Machine-learning estimates, not calculations

{"compound": "monoclinic HfO2", "system": "Nb on the Hf sublattice directly beside one Co atom in an interstitial position", "method": "ML-predicted HSE06", "energy gain upon Nb_Hf(-1) + Co_i(0) → Nb_Hf–Co_i(-1) [eV]": 0.41}